a-Al9W60Y31
functional: ML-r2SCAN meta-GGA
remark: a learned potential made the glass
mass per unit volume: 11.24 g/cc

amorphous SnMgO3 on 4H-SiC
functional: ML-r²SCAN with hybrid band edges
remark: a learned potential made the glass; this method failed a lab check
Ec(SnMgO3) - Ec(4H-SiC): -1.41 eV

amorphous Si2Sm2O7 on monolayer WSe2
functional: ML-r²SCAN with hybrid band edges
remark: a learned potential made the glass; this method failed a lab check; 4f levels left out
Ec(Si2Sm2O7) - Ec(WSe2): 2.22 eV

Cu2NiTiO4 [C2/m]
functional: ML-r²SCAN+U
remark: without LO-TO splitting
highest-frequency Γ mode without LO–TO splitting: 709 cm⁻¹